YAg3Se3 (space group P-31m) / ML-r2SCAN / ion-clamped dielectric constant (r²SCAN) 8.4
Rb2Zn2OS2 (space group C2/m) / ML-HSE06 / high-frequency dielectric constant 3.75
Cs2Hg3Cl8 (space group P-42m) / ML-HSE06 / high-frequency dielectric constant 2.99
Zn₂CoNp₂O₈ (space group No. 15) / ML-HSE06, on the structure from r²SCAN / high-frequency dielectric constant 4.65
Ca₄Be₃(SeO₄)F₁₂ (space group No. 4) / ML-HSE06 / high-frequency dielectric constant 2.18
LuOF (space group No. 166) / ML-r2SCAN / ion-clamped dielectric constant (r²SCAN) 3.28
Al₂Si₇C₇As₂ (space group No. 36) / ML-r2SCAN / ion-clamped dielectric constant (r²SCAN) 7.57
Ba₃FeO₄F (space group No. 140) / ML-r2SCAN / high-frequency dielectric constant 3.93